BPt<sub>9</sub>Sc<sub>2</sub> (P4/mmm, #123) was studied in ML-r2SCAN meta-GGA, where its estimated band gap equals 0.0 eV.